# Estimates from a network trained on simulations for possibly hypothetical materials (not calculations)

Within ML-HSE06 + SOC, Si0.6875Ge0.3125/Si0.5Ge0.5 on GaAs(001) (remark: this method failed a lab check) is found to have a hole barrier from the first layer into the second of -0.09 eV.
the In0.3125Al0.3125Ga0.375N/aluminum nitride heterojunction, strained to GaN (0001) was studied in ML-HSE06 + SOC (remark: this method failed a lab check), where its hole barrier from the first layer into the second equals 0.66 eV.
In0.5625Al0.125Ga0.3125P/GaAs0.75P0.25 on GaAs(001) was studied in ML-HSE06 + SOC (remark: this method failed a lab check), where its hole barrier from the first layer into the second equals -0.44 eV.
Within ML-HSE06 + SOC, In0.9375Ga0.0625As0.3125P0.6875/In0.875Al0.125As on AlP0.5Sb0.5(001) (remark: this method failed a lab check) is found to have a hole barrier from the first layer into the second of -0.30 eV.
the Ga0.6875In0.3125Sb/AlSb0.125As0.875 heterojunction, strained to GaAs (001) was studied in ML-HSE06 + SOC (remark: this method failed a lab check), where its hole barrier from the first layer into the second equals 1.57 eV.
Within ML-HSE06 + SOC, the silicon/Al0.6875Ga0.3125P0.875Sb0.125 heterojunction, strained to In0.3125Al0.6875P (110) (remark: this method failed a lab check) is found to have a hole barrier from the first layer into the second of 0.30 eV.
GaAs0.5Sb0.5/In0.6875Al0.3125As on GaAs(110) was studied in ML-HSE06 + SOC (remark: this method failed a lab check), where its hole barrier from the first layer into the second equals 0.51 eV.
Within ML-HSE06 + SOC, the Ga0.75In0.25P/AlP0.3125As0.6875 heterojunction, strained to GaAs0.5625P0.4375 (001) (remark: this method failed a lab check) is found to have a hole barrier from the first layer into the second of 0.19 eV.
the InP0.375As0.625/Ga0.125Al0.875Sb heterojunction, strained to InAs (110) was studied in ML-HSE06 + SOC (remark: this method failed a lab check), where its hole barrier from the first layer into the second equals -0.43 eV.
In0.5Ga0.5As/AlAs on GaAs(110) was studied in ML-HSE06 + SOC (remark: this method failed a lab check), where its hole barrier from the first layer into the second equals 0.79 eV.
the Ga0.75In0.25As/Ga0.25In0.75P heterojunction, strained to In0.75Al0.25P (110) was studied in ML-HSE06 + SOC (remark: this method failed a lab check), where its hole barrier from the first layer into the second equals 0.47 eV.
Within ML-HSE06 + SOC, the GaSb0.8125As0.1875/In0.1875Al0.8125As0.75Sb0.25 heterojunction, strained to InP (001) (remark: this method failed a lab check) is found to have a hole barrier from the first layer into the second of 0.85 eV.
Within ML-HSE06 + SOC, Al0.75Ga0.25As/GaAs0.5625P0.4375 on GaAs(001) (remark: this method failed a lab check) is found to have a hole barrier from the first layer into the second of -0.31 eV.
Within ML-HSE06 + SOC, the Mg0.75Zn0.25S/zinc selenide heterojunction, strained to Hg0.1875Zn0.8125S (001) (remark: this method failed a lab check) is found to have a hole barrier from the first layer into the second of -1.49 eV.
Within ML-HSE06 + SOC, the Hg0.3125Mg0.6875Se0.8125Te0.1875/In0.1875Al0.6875Ga0.125As0.125Sb0.875 heterojunction, strained to InP (110) (remark: this method failed a lab check) is found to have a hole barrier from the first layer into the second of -1.38 eV.
Within ML-HSE06 + SOC, the Ga0.1875In0.8125As/InP0.3125As0.6875 heterojunction, strained to InP (110) (remark: this method failed a lab check) is found to have a hole barrier from the first layer into the second of 0.10 eV.
Within ML-HSE06 + SOC, the In0.375Ga0.625As0.3125P0.6875/In0.0625Al0.3125Ga0.625P heterojunction, strained to GaAs (001) (remark: this method failed a lab check) is found to have a hole barrier from the first layer into the second of 0.22 eV.
Within ML-HSE06 + SOC, the Ga0.5In0.5As/AlSb0.5625P0.4375 heterojunction, strained to In0.09Ga0.91As (001) (remark: this method failed a lab check) is found to have a hole barrier from the first layer into the second of 0.01 eV.
Within ML-HSE06 + SOC, the Ga0.75Al0.25N/Ga0.8125In0.1875N heterojunction, strained to Al0.5Ga0.5N (10−10) (remark: this method failed a lab check) is found to have a hole barrier from the first layer into the second of -0.47 eV.
Within ML-HSE06 + SOC, the gallium antimonide/Zn0.6875Hg0.3125Se heterojunction, strained to InP (001) (remark: this method failed a lab check) is found to have a hole barrier from the first layer into the second of 1.35 eV.
Within ML-HSE06 + SOC, the cadmium sulfide/germanium heterojunction, strained to InP (110) (remark: this method failed a lab check) is found to have a hole barrier from the first layer into the second of -1.98 eV.
the cadmium sulfide/Mg0.8125Zn0.1875Se heterojunction, strained to MgSe (001) was studied in ML-HSE06 + SOC (remark: this method failed a lab check), where its hole barrier from the first layer into the second equals 0.08 eV.
the Al0.125Ga0.875As0.75P0.25/GaSb0.4375As0.5625 heterojunction, strained to GaAs (001) was studied in ML-HSE06 + SOC (remark: this method failed a lab check), where its hole barrier from the first layer into the second equals -0.74 eV.
Within ML-HSE06 + SOC, the aluminum arsenide/ZnTe0.5625S0.4375 heterojunction, strained to In0.625Ga0.375P (110) (remark: this method failed a lab check) is found to have a hole barrier from the first layer into the second of -0.05 eV.